Learned estimates of DFT results for real and hypothetical materials (not simulated directly).

[ML-HSE06+SOC] GaAs1−xPx (x = 0.125)/Zn0.5625Mg0.4375S0.1875Se0.8125 heterojunction (substrate: Zn0.875Cd0.125Se(001)) (remark: this method failed a lab check): valence-band edge of the first layer above that of the second layer = 1.4 eV
[ML-r²SCAN+rVV10] monoclinic Sr2GeSb2WClO7(21-1) surface [P2/c]: ionization potential (IP) = 4.0 eV
[ML-r2SCAN] rhombohedral Mg8O7(O2) [R-3m]: m_h* = 3.1 m_e
[ML-DD-r²SCANH with spin-orbit coupling] tetragonal SbVO5 [P4/nmm]: estimated electronic band gap = 4.3 eV
[ML-HSE06] monoclinic Mg5HgO6 (magnesium mercury oxide) [C2/m], (111) surface, from the bulk band edges: ionization potential (IP) = 5.4 eV
[ML-HSE06] monoclinic MgTi2O2(PO4)2 [P2_1/c], F incorporated on the O sublattice (F_O) (remark: further charges may be stable): ε(+1/0) − E_v = 3.7 eV
[ML-r²SCAN+rVV10] monoclinic CdGaBr5 (cadmium gallium bromide) [P2_1/c]: m_h* = 5 m_e
[ML-r²SCAN+rVV10] tetragonal CsNb3Br4O6 [I-42m]: estimated electronic band gap = 2.0 eV
[ML-HSE06+SOC] In0.75Ga0.25As/Al0.125Ga0.875Sb on In0.5625Al0.4375P(001) (remark: this method failed a lab check): valence-band edge of the first layer above that of the second layer = -0.8 eV
[ML-r²SCAN+rVV10] In3NbS6 [C2/m]: estimated electronic band gap = 0.0 eV
[ML-r2SCAN] triclinic Ca4ZrN4 (calcium zirconium nitride) [P-1], (10-1) surface: specific surface energy = 1.2 J/m²
[ML-r²SCAN+U] trigonal BaMg(PO4)2 [P-3]: m_h* = 4 m_e
[ML-r²SCAN+rVV10] tetragonal Cs2PaI5Cl [I4mm]: m_h* = 41 m_e
[ML-r²SCAN with HSE06 band edges] tetragonal Sc2Pt2SnTe (scandium platinum tin telluride) [I-42d], Nb incorporated on the Sn sublattice (Nb_Sn) (remark: further charges may be stable): ε(+1/0) − E_v = 0.4 eV
[ML-r²SCAN+rVV10 with HSE06 band edges] Ti(10-11)/single-layer Bi2Te3 junction (remark: this method failed a lab check): n-type barrier height = -0.6 eV
[ML-HSE06] cubic ordered Ga0.25Al0.75N [P-43m], Si incorporated on the Ga sublattice (Si_Ga) (remark: further charges may be stable): ε(+1/0) − E_v = 4.6 eV